Machine-learning estimates, not calculations

| Crystal | Theory | Remark | Separation work [J m-2] |
|---|---|---|---|
| P21212 Pd7Se4(010) on P-3m1 SrMg2N2(10-11) | ML-estimated r2SCAN+rVV10 | this method failed a lab check: work of separation | 1.42 |
| cubic SrTl(100)/tetragonal CdZnTe2(001) [zincblende (100)] | ML-estimated r2SCAN+rVV10 | this method failed a lab check: work of separation | 1.31 |
| tetragonal ZnGa2Te4(100)/cubic UO3(100) | ML-estimated r2SCAN+rVV10 | - | 0.38 |
| tetragonal NbAs(001)/cubic HfMo2(100) | ML-estimated r2SCAN+rVV10 | - | 5.01 |
| cubic Ni(111)/cubic V(100) | ML-estimated r2SCAN+rVV10 | - | 4.77 |
| Cmmm Nb5B6(010) on P63/mmc Ti2GaC(10-10) | ML-estimated r2SCAN+rVV10 | - | 4.13 |
| hexagonal ZrB2(0001)/trigonal MgCl2(0001) | ML-estimated r2SCAN+rVV10 | this method failed a lab check: work of separation | 0.24 |
| monoclinic Nb2O5(100)/orthorhombic Ca2Ga2O5(010) | ML-estimated r2SCAN+rVV10 | - | 1.28 |
| P6/mmm LaZn5(10-10) on Pm-3m FeCo(110) | ML-estimated r2SCAN+rVV10 | - | 3.23 |
| tetragonal NbAs(001)/cubic HfN(100) | ML-estimated r2SCAN+rVV10 | - | 2.56 |
| hexagonal CoSn(10-10)/rhombohedral MgAl2Se4(0001) | ML-estimated r2SCAN+rVV10 | this method failed a lab check: work of separation | 0.51 |
| Pnma GeS(100) on P-421m AgYTe2(101) | ML-estimated r2SCAN+rVV10 | - | 0.31 |